Estimated by a model fitted to DFT

| compound | system | theory | rate-limiting migration barrier [eV] |
|---|---|---|---|
| InGaAs2 | interstitial Se in the +1 charge state, ordered zinc-blende | surrogate r2SCAN | 0.67 |